# Predictions of a model fitted to DFT for materials that may not exist (not first-principles results)

crystal; symmetry; system; method; remark; result
LaZrFe8Cr2; #191; -; ML-r2SCAN meta-GGA; -; estimated band gap Eg 0.0 eV
Sc3CuSrS7; #173; (11-20) surface plane; ML-r2SCAN meta-GGA; -; E_surf 0.6 J/m2
Ga2CrNb3O12; #12; -; ML-r2SCAN meta-GGA; -; high-frequency dielectric constant 5.3
crystalline Au3V on amorphous ZrO2; -; -; ML-r2SCAN meta-GGA; a learned potential made the glass; W_sep (unrelaxed) 1.6 J/m2
ScAsSe; #139; -; ML-r2SCAN meta-GGA; -; Drude plasma frequency 4.6 eV
In0.3125Al0.6875As0.375Sb0.625/In0.6875Ga0.3125As0.5Sb0.5 on InAs(110); -; -; ML-HSE06 + spin-orbit coupling; this method failed a lab check; valence band discontinuity ΔEv (positive if higher in the first layer) -0.3 eV
BaZrO3–BaSn0.5Hf0.5O3 heterointerface, pseudomorphic on BaTi0.5Ge0.5O3(001); -; -; an ML model of a dielectric-dependent hybrid + spin-orbit coupling; this method failed a lab check; conduction band discontinuity ΔEc (positive if higher in the second layer) 1.5 eV
RuTe2; #205; bromine-on-tellurium substitution; ML-r²SCAN with HSE06 band edges; further charges may be stable; transition level ε(0/+1) measured from the VBM 0.7 eV